{"formula": "orthorhombic NiV2(NH3)2O6", "sg": "Pnma, no. 62", "xc": "ML-r2SCAN+U shifted to the HSE06 gap", "ideal solar cell efficiency for a 0.5 μm thick absorber with direct absorption only [%]": 1.5}
{"formula": "tetragonal La2NiIr3As4", "sg": "P-4m2, no. 115", "xc": "ML-r²SCAN", "C66 [GPa]": 34.9}
{"formula": "LaCoRuO6", "sg": "P312", "xc": "ML-r2SCAN+U", "optical absorption per unit volume of a small spherical particle in water between 700 and 1350 nm [μm²/μm³]": 2.99}
{"formula": "orthorhombic NbAuGaAl", "sg": "Pmmm, no. 47", "xc": "ML-r²SCAN", "imaginary part of the interband dielectric function at 0.75 eV": 16.1}
{"formula": "rhombohedral Rb2LiRh3F12", "sg": "R-3m, no. 166", "xc": "ML-r2SCAN shifted to the HSE06 gap", "direct absorption onset at α = 10 μm⁻¹ [eV]": 3.81}
{"formula": "monoclinic Li2Sc4Al2ReN9", "sg": "C2/c, no. 15", "xc": "ML-DD-r2SCANH with spin-orbit coupling", "Eg^dir − Eg (DD-r2SCANH) [eV]": 0.077}
{"formula": "Sc2Au4Zn", "sg": "C2/m", "xc": "ML-r²SCAN", "ωp,max [eV]": 4.57}
{"formula": "hexagonal ordered LiRaSb0.5As0.5", "sg": "P-6m2, no. 187", "xc": "ML-r2SCAN+rVV10 shifted to the HSE06 gap", "static index of refraction (electronic only)": 2.91}